Machine-learning estimates, not calculations

| formula | symmetry | system | functional | migration barrier [eV] |
|---|---|---|---|---|
| Al2O3 | C2/m | Y migration by the interstitial mechanism, θ-phase, charge +3 | surrogate r²SCAN | 1.4 |
| HfO2 | No. 29 | interstitial W diffusion, polar orthorhombic, 1+ charge state | estimated r²SCAN | 2.53 |
| AlLaO3 | No. 167 | interstitial Co diffusion, rhombohedral, 1+ charge state | surrogate r²SCAN | 1.25 |
| GeO2 | No. 136 | interstitial Mn diffusion, rutile, neutral charge state | surrogate HSE06 | 0.35 |
| OZn | No. 186 | interstitial B diffusion, wurtzite, 1+ charge state | ML-estimated r²SCAN | 1.15 |
| InP | No. 216 | interstitial N diffusion, zinc-blende, 3- charge state | estimated r²SCAN | 1.7 |
| CdTe | No. 216 | interstitial Se diffusion, zinc-blende, 2- charge state | ML-estimated r²SCAN | 1.02 |
| AsGa | No. 216 | Nb–vacancy pair moving on the Ga sublattice, zinc-blende, 2- charge state | ML-estimated r²SCAN | 2.1 |
| LiO3Ta | No. 161 | interstitial Be diffusion, rhombohedral, 2+ charge state | surrogate r²SCAN | 1.2 |
| CSi | No. 216 | interstitial N diffusion, 3C, 1- charge state | surrogate r²SCAN | 2.31 |
| O2Zr | No. 137 | Ti–vacancy pair moving on the Zr sublattice, tetragonal, 4- charge state | ML-estimated r²SCAN | 2.8 |
| AlAs | F-43m | vanadium migration by the interstitial mechanism, zinc-blende, charge +1 | ML-estimated r²SCAN | 1.12 |